A fitted model's guesses for materials that may not exist

With ML-DFT-HSE06, we obtain for amorphous Si$_{35.3}$Ta$_{1.1}$O$_{43.9}$N$_{19.7}$ (remark: a learned potential made the glass) a predicted gap with tail states of 3.96 eV. Calculations on amorphous Y$_{15.8}$Mg$_{10.9}$Si$_{8.9}$La$_{4.8}$O$_{59.6}$ with ML-DFT-HSE06 (remark: a learned potential made the glass) yield a predicted gap with tail states of 5.26 eV. Calculations on amorphous Si$_{22.4}$Al$_{15.6}$O$_{49.6}$N$_{12.4}$ with ML-DFT-HSE06 (remark: a learned potential made the glass) yield a predicted gap with tail states of 4.75 eV. With ML-DFT-HSE06, we obtain for amorphous As38Se47Ga15 (remark: a learned potential made the glass) a predicted electronic band gap ignoring tail states of 2.01 eV. Calculations on amorphous Mg$_{45.7}$Al$_{3.4}$O$_{50.9}$ with ML-DFT-r2SCAN (remark: a learned potential made the glass) yield a predicted gap with tail states of 3.28 eV. With ML-DFT-HSE06, we obtain for amorphous Al$_{23.6}$Si$_{8.4}$Mg$_{8}$O$_{60.1}$ (remark: a learned potential made the glass) a predicted gap with tail states of 5.22 eV. With ML-r²SCAN+D3, we obtain for amorphous As32Ge17Te51 (remark: a learned potential made the glass) a predicted electronic band gap ignoring tail states of 1.03 eV. Calculations on amorphous GaGeSbTeSe (atomic ratio Ga:Ge:Sb:Te:Se = 9:25:9:50:7) with ML-DFT-HSE06 (remark: a learned potential made the glass) yield a predicted electronic band gap ignoring tail states of 1.37 eV. Calculations on amorphous Si$_{19}$Ta$_{11}$Al$_{6.6}$O$_{39.3}$N$_{24.1}$ with ML-DFT-HSE06 (remark: a learned potential made the glass) yield a predicted gap with tail states of 3.42 eV. Calculations on amorphous Si$_{32.6}$Sc$_{3.6}$O$_{49.7}$N$_{14}$ with ML-DFT-HSE06 (remark: a learned potential made the glass) yield a predicted gap with tail states of 4.55 eV. Calculations on amorphous GeSiSeS (atomic ratio Ge:Si:Se:S = 25:5:31:39) with ML-DFT-HSE06 (remark: a learned potential made the glass) yield a predicted electronic band gap ignoring tail states of 2.74 eV. Calculations on amorphous AlGeAsSeS (atomic ratio Al:Ge:As:Se:S = 16:9:16:46:13) with ML-DFT-HSE06 (remark: a learned potential made the glass) yield a predicted electronic band gap ignoring tail states of 2.46 eV. With ML-DFT-HSE06, we obtain for amorphous Ga31V7Se21Te41 (remark: a learned potential made the glass) a predicted electronic band gap ignoring tail states of 1.76 eV. With ML-DFT-r2SCAN, we obtain for amorphous Al$_{20.4}$Si$_{18.8}$O$_{46.2}$N$_{14.6}$ (remark: a learned potential made the glass) a predicted gap with tail states of 3.58 eV. With ML-DFT-r2SCAN, we obtain for amorphous Y74Si26 oxynitride with 17% N (remark: a learned potential made the glass) a predicted gap with tail states of 3.40 eV. With ML-DFT-HSE06, we obtain for amorphous Y17Se83 (remark: a learned potential made the glass) a predicted electronic band gap ignoring tail states of 2.03 eV.